* CsAgSn₂Br₆ (space group P1): ML-hybrid DFT (HSE06) predicted band gap 2.9 eV
* Cs2TiI6 (space group C2/m), (100) surface: ML-DFT (r2SCAN) surface energy 0.1 J/m2
* defect chalcopyrite MgGa₂Se₄: ML-r2SCAN+rVV10 (remark: without LO-TO splitting) highest zone-center phonon frequency 294 cm-1
* Al0.1875Ga0.8125N/In0.125Ga0.875N on Mg0.3125Zn0.6875O(10−10): ML-HSE06 + spin-orbit coupling (remark: this method failed a lab check) electron barrier from the first layer into the second -0.5 eV
* InTe(100)/InBr(110) Schottky contact: ML-r2SCAN+rVV10 with HSE06 band edges (remark: this method failed a lab check) electron barrier 0.9 eV
* monolayer SnS on Ir(111): ML-r2SCAN+rVV10 with HSE06 band edges (remark: this method failed a lab check) electron barrier 1.0 eV
* ErMg2SeS2 (space group P-3m1), (10-10) surface: ML-DFT (r2SCAN) surface energy 0.7 J/m2
* MnCr₂S₄ (space group Fd3̄m), Cr–Mn antisite pair, charge: 0: ML-DFT (r2SCAN) energy to exchange two nearby atoms 1.5 eV
* NbAs₂(001) deposited on CaCrO₄(100): ML-r2SCAN+rVV10 (remark: this method failed a lab check) work of separation 1.8 J/m²
* Ni₃Sn₄–InAs(110) interface: ML-r2SCAN with HSE06 band edges (remark: this method failed a lab check) electron barrier -0.3 eV
* Ta₄Nb₃Au (space group Pmmm): ML-DFT (r2SCAN) formation energy 0.0 eV/atom
* amorphous Zr51Ta49 oxide: ML-DFT (r2SCAN) (remark: a learned potential made the glass) static dielectric constant 21